Surrogate-model predictions

4H-CSi, complex formed by an interstitial vanadium atom and an interstitial vanadium atom | ML-estimated HSE06 (remark: shallow levels aren't counted) | (+/0) level relative to the valence band maximum 2.13 eV
alpha-quartz GeO2, V_Ge defect and the Ge vacancy on neighbouring sites | estimated HSE06 | defect-pair binding energy for v_Ge(-2) + v_Ge(0) → v_Ge–v_Ge(-2) 2.3 eV